formula & symmetry & theory & cell volume per atom [A^3/atom] \\
\hline
BaSiSnPt5Au2 & P-4 & ML-r²SCAN & 19.5 \\
hexagonal NbTi6Si & P-6m2 & ML-r²SCAN & 16.5 \\